Estimated by a model fitted to DFT

With surrogate HSE06 hybrid DFT, we obtain for Cl on O's site next to Li on Ga's site in β-Ga2O3 in C2/m (remark: shallow levels aren't counted) a charge-state transition level (+/0) under the CBM of 3.03 eV.
Calculations on Na on Hf's site next to interstitial C in monoclinic HfO2 in P21/c with ML-estimated HSE06 hybrid DFT (remark: shallow levels aren't counted) yield a charge-state transition level (-/2-) under the CBM of 1.96 eV.
With ML-HSE06 hybrid DFT, we obtain for C on O's site next to Sr on Zn's site in wurtzite ZnO in P63mc (remark: shallow levels aren't counted) a charge-state transition level (0/-) under the CBM of 0.55 eV.